Machine-learning estimates, not calculations

K3As (0001) with a CoAl2O4 (111) overlayer by ML-predicted r2SCAN+rVV10 => work of separation 1.59 J/m²